Surrogate-model predictions

m-HfO2, complex formed by substitutional Ta on the Hf site and substitutional W on the Hf site by ML-predicted DFT-HSE06 (remark: shallow levels aren't counted) → trap level E_t − E_v (+1/+2) 3.28 eV
3C-SiC, Zr hopping between interstitial positions, singly positive by ML-predicted DFT-HSE06 → migration barrier 1.9 eV